{"formula": "Mg2Y in contact with ZnO(10-10)", "xc": "ML-r2SCAN with HSE06 band edges", "remark": "this method failed a lab check", "n-type SBH [eV]": -0.2}
{"formula": "IAg3Ga2 (10-10)", "sg": "#191", "xc": "ML-r2SCAN+rVV10", "work function [eV]": 4.3}